## Y2Cu2Sn3 (Cmcm)
ML-r²SCAN results
predicted bandgap energy: 0.00 eV

## MgNi3Ge2 (P63)
ML-r²SCAN results
predicted bandgap energy: 0.00 eV

## Ca4HfAl6VAg14Pt2 (P4/mmm)
ML-r²SCAN results
predicted bandgap energy: 0.00 eV

## B3VO7 (R3m)
ML-r2SCAN+U results
predicted bandgap energy: 3.05 eV

## KTiMnCl6 (C2/c)
ML-r2SCAN+U+rVV10 results
predicted bandgap energy: 1.64 eV

## Ho5BaGa4 (P4/mmm)
ML-r²SCAN results
remark: 4f levels left out
predicted bandgap energy: 0.00 eV

## Zr2Co5Ga2 (R-3m)
ML-r²SCAN results
predicted bandgap energy: 0.00 eV

## Sc3Zr4S7 (P-6)
ML-r²SCAN results
predicted bandgap energy: 0.00 eV

## Sb2S2O11 (C2/m)
ML-r2SCAN+U results
predicted bandgap energy: 2.93 eV

## RbGaC9Zn2 (Fmmm)
ML-r²SCAN results
predicted bandgap energy: 0.00 eV

## PbZn3S4 (P-62m)
ML-r²SCAN results
predicted bandgap energy: 1.86 eV

## Y2ScN3 (P-3m1)
ML-r2SCANh results
predicted bandgap energy: 1.05 eV